Within ML-r²SCAN with HSE06 band edges, iron on the titanium site (Fe_Ti) in tetragonal SrTiN₂ [P4/nmm] (at the allowed chemical potentials that minimize its formation energy) (remark: further charges may be stable) is found to have a formation energy with Fermi level in mid gap of 1.07 eV.
A sulfur vacancy defect (Vac_S) in monoclinic Ba₂CaSnS₄ [P2/m] (at the allowed chemical potentials that minimize its formation energy) was studied in ML-r²SCAN+rVV10 with HSE06 band edges (remark: further charges may be stable), where its formation energy with Fermi level in mid gap equals 1.97 eV.
Within ML-r²SCAN+rVV10 with HSE06 band edges, a substitutional oxygen atom (O_Se) in rhombohedral elemental selenium [R3̄] (at the allowed chemical potentials that minimize its formation energy) (remark: further charges may be stable) is found to have a formation energy with Fermi level in mid gap of 1.07 eV.
Within ML-r²SCAN with HSE06 band edges, antisite yttrium on the aluminum sublattice (Y_Al) in hexagonal YAl₃C₃ [P6₃/mmc] (at the allowed chemical potentials that minimize its formation energy) (remark: further charges may be stable) is found to have a formation energy with Fermi level in mid gap of 1.60 eV.
A carbon interstitial (Cᵢ) in orthorhombic scandium(III) molybdate was studied in an ML model of the study of a defect (r²SCAN, against HSE06's band edges, with one trapped carrier's self-interaction removed) (remark: further charges may be stable), where its defect's formation energy in mid-gap, under the growth that favours it equals 2.37 eV.
A phosphorus vacancy defect (Vac_P) in triclinic Cs₃K₄Rb₂B₃P₆ [P1̄] (at the allowed chemical potentials that minimize its formation energy) was studied in ML-r²SCAN+rVV10 with HSE06 band edges (remark: further charges may be stable), where its formation energy with Fermi level in mid gap equals 1.64 eV.
Within ML-r²SCAN+rVV10 with HSE06 band edges, ytterbium on the magnesium site (Yb_Mg) in zinc blende magnesium telluride (at the allowed chemical potentials that minimize its formation energy) (remark: further charges may be stable) is found to have a formation energy with Fermi level in mid gap of 0.78 eV.
Nitrogen on the oxygen site (N_O) in monoclinic zinc pyrovanadate [C2/c] (at the allowed chemical potentials that minimize its formation energy) was studied in ML-r²SCAN with HSE06 band edges (remark: further charges may be stable), where its formation energy with Fermi level in mid gap equals 3.45 eV.
Interstitial H in ZrO2 [Pca21] was studied in an ML model of the study of a defect (r²SCAN, against HSE06's band edges) (remark: further charges may be stable), where its defect's formation energy in mid-gap, under the growth that favours it equals 0.99 eV.
An oxygen vacancy defect (Vac_O) in monoclinic yttrium orthoniobate [P2/c] (at the allowed chemical potentials that minimize its formation energy) was studied in ML-r²SCAN with HSE06 band edges (remark: further charges may be stable), where its formation energy with Fermi level in mid gap equals -0.48 eV.
Li on Cd's site in Cd3Te2Se [Cc] (in the growth that favours it most) was studied in ML-r²SCAN+rVV10 with HSE06 band edges (remark: further charges may be stable), where its formation energy with Fermi level in mid gap equals 0.35 eV.
Within ML-r²SCAN with HSE06 band edges, barium on the potassium site (Ba_K) in tetragonal KH₄F₅ [I4₁/a] (at the allowed chemical potentials that minimize its formation energy) (remark: further charges may be stable) is found to have a formation energy with Fermi level in mid gap of 0.38 eV.
Within ML-r²SCAN with HSE06 band edges, zirconium on the yttrium site (Zr_Y) in cubic yttrium sesquioxide [Ia3̄] (at the allowed chemical potentials that minimize its formation energy) (remark: further charges may be stable) is found to have a formation energy with Fermi level in mid gap of -1.46 eV.
A barium vacancy defect (Vac_Ba) in hexagonal BaGa₄O₇ [P6₃/m] (at the allowed chemical potentials that minimize its formation energy) was studied in ML-r²SCAN with HSE06 band edges (remark: further charges may be stable), where its formation energy with Fermi level in mid gap equals 2.39 eV.
Within an ML model of the study of a defect (r²SCAN, against HSE06's band edges), interstitial Cu in C13H15Cl2NO [P21] (remark: further charges may be stable) is found to have a defect's formation energy in mid-gap, under the growth that favours it of 1.93 eV.
Within ML-r²SCAN with HSE06 band edges, a phosphorus vacancy defect (Vac_P) in cubic palladium diphosphide [Pa3̄] (at the allowed chemical potentials that minimize its formation energy) (remark: further charges may be stable) is found to have a formation energy with Fermi level in mid gap of 2.36 eV.
Lithium on the zinc site (Li_Zn) in orthorhombic ZnCu₂Sn₂Se₂S₄ [P2₁2₁2₁] (at the allowed chemical potentials that minimize its formation energy) was studied in ML-r²SCAN with HSE06 band edges (remark: further charges may be stable), where its formation energy with Fermi level in mid gap equals 0.34 eV.
Li on Sr's site in Sr2GeO4 [Pna21] (in the growth that favours it most) was studied in ML-r²SCAN with HSE06 band edges (remark: further charges may be stable), where its formation energy with Fermi level in mid gap equals 0.54 eV.
Within ML-r²SCAN with HSE06 band edges, an yttrium vacancy defect (Vac_Y) in orthorhombic Y₂TiTe₅ [Pnma] (at the allowed chemical potentials that minimize its formation energy) (remark: further charges may be stable) is found to have a formation energy with Fermi level in mid gap of 1.01 eV.
Within an ML model of the study of a defect (r²SCAN, against HSE06's band edges), Ti on Si's site in TeZnSi2As4 [I-4] (remark: further charges may be stable) is found to have a defect's formation energy in mid-gap, under the growth that favours it of 1.32 eV.
Interstitial H in Cd4TeS3 [R3m] was studied in an ML model of the study of a defect (r²SCAN+rVV10, against HSE06's band edges) (remark: further charges may be stable), where its defect's formation energy in mid-gap, under the growth that favours it equals 1.54 eV.
Within an ML model of the study of a defect (r²SCAN, against HSE06's band edges, with one trapped carrier's self-interaction removed), As on Si's site in SiO2 [P3221] (remark: further charges may be stable) is found to have a defect's formation energy in mid-gap, under the growth that favours it of 1.62 eV.
Within ML-r²SCAN+rVV10 with HSE06 band edges, antisite selenium on the platinum sublattice (Se_Pt) in monoclinic PtGe₂Se₆ [C2/m] (at the allowed chemical potentials that minimize its formation energy) (remark: further charges may be stable) is found to have a formation energy with Fermi level in mid gap of 0.68 eV.
Within ML-r²SCAN+rVV10 with HSE06 band edges, carbon on the sulfur site (C_S) in orthorhombic Si₂S₃ [Pnma] (at the allowed chemical potentials that minimize its formation energy) (remark: further charges may be stable) is found to have a formation energy with Fermi level in mid gap of 2.56 eV.
Within ML-r²SCAN with HSE06 band edges, substitutional Ho on the Cu site in CuMg2GaSe4 [I-42m] (growth conditions most conducive to defect formation) (remark: further charges may be stable) is found to have a formation energy with Fermi level in mid gap of 2.18 eV.
Interstitial H in CuTaS3 [P-1] was studied in an ML model of the study of a defect (r²SCAN, against HSE06's band edges) (remark: further charges may be stable), where its defect's formation energy in mid-gap, under the growth that favours it equals 0.81 eV.
Within ML-r²SCAN with HSE06 band edges, indium on the tin site (In_Sn) in orthorhombic Ba₂Sn [Pnma] (at the allowed chemical potentials that minimize its formation energy) (remark: further charges may be stable) is found to have a formation energy with Fermi level in mid gap of 0.22 eV.
Within ML-r²SCAN with HSE06 band edges, lanthanum on the barium site (La_Ba) in baryte (barium sulphate) (at the allowed chemical potentials that minimize its formation energy) (remark: further charges may be stable) is found to have a formation energy with Fermi level in mid gap of 0.69 eV.
Antisite indium on the lanthanum sublattice (In_La) in orthorhombic SrLaInO₄ [Pca2₁] (at the allowed chemical potentials that minimize its formation energy) was studied in ML-r²SCAN with HSE06 band edges (remark: further charges may be stable), where its formation energy with Fermi level in mid gap equals 0.88 eV.
Within ML-r²SCAN with HSE06 band edges, a gallium self-interstitial (Gaᵢ) in rhombohedral In₃GaTe₆ [R3̄] (at the allowed chemical potentials that minimize its formation energy) (remark: further charges may be stable) is found to have a formation energy with Fermi level in mid gap of 0.16 eV.
Within ML-r²SCAN with HSE06 band edges, Gd vacancy in GdY4MgSc3S13 [R3] (in the growth that favours it most) (remark: further charges may be stable) is found to have a formation energy with Fermi level in mid gap of 1.77 eV.
Within ML-r²SCAN with HSE06 band edges, an oxygen self-interstitial (Oᵢ) in monoclinic MgTi₂O₂(TaO₄)₂ [P2₁/c] (at the allowed chemical potentials that minimize its formation energy) (remark: further charges may be stable) is found to have a formation energy with Fermi level in mid gap of 2.65 eV.